(1 0 0) BaMnSi₆Pd₂Ru₃ surface in P2₁ by ML-DFT (r2SCAN) => vacuum work function 2.96 eV
(0 0 1) ScSi₂ surface in I4₁/amd by ML-DFT (r2SCAN) => vacuum work function 4.68 eV